* a-SiO2/(Lu,Ta)Ox/a-HfO2 (Lu:Ta = 50:50 in the interlayer): ML-r2SCAN (remark: a learned potential made the glass; this method failed a lab check; the HfO2 is largely crystalline) threshold shift -0.08 V
* amorphous SiO2/HfO2 with an oxide layer of 75% Po and 25% Tl: ML-r2SCAN (remark: a learned potential made the glass; this method failed a lab check; the HfO2 is largely crystalline) threshold shift -0.92 V
* amorphous SiO2/HfO2 with an oxide layer of 50% Yb and 50% Nb, at 10.9×10¹⁴ cations/cm²: ML-r2SCAN (remark: a learned potential made the glass; this method failed a lab check; the HfO2 is largely crystalline) threshold shift -0.09 V
* amorphous SiO2/HfO2 with an oxide layer of 50% Ac and 50% Ge: ML-r2SCAN (remark: a learned potential made the glass; this method failed a lab check; the HfO2 is largely crystalline) threshold shift -0.41 V
* amorphous SiO2/HfO2 with an oxide layer of 50% Ca and 50% Tc: ML-r2SCAN (remark: a learned potential made the glass; this method failed a lab check; the HfO2 is largely crystalline) threshold shift -0.57 V
* a-SiO2/a-HfO2 (Ce oxide layer, 10.9×10¹⁴ cations cm⁻²): ML-r2SCAN (remark: a learned potential made the glass; this method failed a lab check; the HfO2 is largely crystalline) threshold shift -0.49 V
* amorphous SiO2–HfO2 dielectric stack whose Nb–Sc–O interlayer contains 10.9×10¹⁴ cations per square centimetre (50% Nb and 50% Sc): ML-r2SCAN (remark: a learned potential made the glass; this method failed a lab check; the HfO2 is largely crystalline) threshold shift -0.11 V
* a-SiO2/(La,Rb)Ox/a-HfO2 (La:Rb = 50:50 in the interlayer): ML-r2SCAN (remark: a learned potential made the glass; this method failed a lab check; the HfO2 is largely crystalline) threshold shift -1.36 V